Rough figures, taken from calculations and perturbed at random.

The upper bound to the energy barrier for migration in three dimensions for Sbᵢ diffusion in rutile GeO₂ (P4₂/mnm, +5 charge state), according to approximate r2SCAN, is about 3.19 eV.
The approximate r2SCAN result for the unrelaxed work of adhesion of a Zr₃Rh gate on amorphous ZrO₂ (remark: a learned potential made the glass) is about 3.43 J/m2.
For a film of α-Al(110) on cubic AlP(110) (remark: this method failed a lab check: a barrier's change between two metals on one substrate), the Schottky barrier Φ_p at the approximate r2SCAN+rVV10 with HSE06 band edges level of theory is 0.8 eV.
For a system consisting of orthorhombic CrSBr(001)/α-CdP₂(010), the approximate r2SCAN+rVV10 work of separation W_sep is 0.0 J/m2.
In the case of an O-site vacancy adjacent to N at the O position in zircon-type ZrSiO₄ (remark: N_O–v_O(+1) has rearranged away from the named sites), the binding energy (positive if bound) for (N_O–V_O)¹⁺ formed from N_O¹⁻ + V_O²⁺ from approximate r2SCAN is 1.40 eV.
Within approximate r2SCAN (VASP, on a learned potential's structure, cutoff ev: 450, mesh ang: 45), the average segregation energy per defect for the Σ19(331) GB of Ir decorated with O in interstice 1 comes to -1.7 eV.
According to approximate HSE06, the binding energy (positive if bound) for neutral defects for substitutional N adjacent to substitutional Al in Si-I equals about 2.23 eV.
